Machine-learning estimates, not calculations

Calculations on diffusion of interstitial cobalt in zincblende ZnSe (space group F-43m) (triply positive) with estimated r2SCAN meta-GGA yield a migration barrier of 0.88 eV.
Calculations on Sb on Al's site next to interstitial Cu in rhombohedral LaAlO3 (space group R-3c) with surrogate HSE06 hybrid DFT (remark: shallow levels aren't counted) yield a trap depth E<sub>c</sub> − E<sub>t</sub> (+3/+1) of 1.75 eV.
With ML-predicted HSE06 hybrid DFT, we obtain for the aluminum-iron pair (Al<sub>Zr</sub>–Fe<sub>Hf</sub>) in ordered Hf<sub>0.5</sub>Zr<sub>0.5</sub>O<sub>2</sub> (space group Pc) (compositionally ordered alloy) (remark: shallow levels aren't counted) a trap level E<sub>t</sub> − E<sub>v</sub> (+2/+1) of 0.41 eV.
Calculations on K on Ga's site next to interstitial Cl in wurtzite GaN (space group P63mc) with estimated HSE06 hybrid DFT (remark: shallow levels aren't counted) yield a trap level E<sub>t</sub> − E<sub>v</sub> (0/−1) of 0.98 eV.